Estimates, from a fitted model

For each compound: ML-estimated band gap [electron volts]; ML-estimated total thermal conductivity [W m⁻¹ K⁻¹]; ML-estimated volume per atom [Å³]; ML-estimated Debye temperature Θ_D [K]; ML-estimated hardness [GPa]
Bi2.6B0.4S2HO11: 3.93 1.08 12.81 298 2.9
CsScW2O6: 1.10 3.73 13.79 370 11
Zr1.86Cu0.46Ag0.54S4: 1.26 1.58 21.1 271 3.7
Bi1.96Ca0.04S3: 1.23 0.84 25.1 196 1.3
Bi4Ag3Ce3: 0.12 1.29 27.0 197 2.4
La3Li2PO8: 5.80 2.22 12.84 427 6.3
Tl0.95Y0.05B3O5: 4.42 2.09 12.38 304 4.6
CuGa0.23In0.77S2: 1.62 3.40 20.6 287 3.0
CsTmSe2: 3.10 1.69 31.3 203 1.6
AgO0.99S0.99N0.99I0.01: 3.01 0.74 16.63 171 1.3
CaLaBrO2: 5.20 2.65 19.48 309 3.1
Ba0.021Sr0.3Ca0.279MoPb0.4O4: 3.50 1.82 14.31 311 3.4
CuSnSbSe0.99S2.01: 1.01 0.82 23.3 231 1.8
Ga2Cd4ZnTe8: 1.55 1.50 31.4 176 1.5
Ba2EuGe2Ga5O15: 3.97 2.31 13.98 398 7.8
Cu1.92O0.78N0.255I0.045: 2.04 2.07 13.13 235 2.6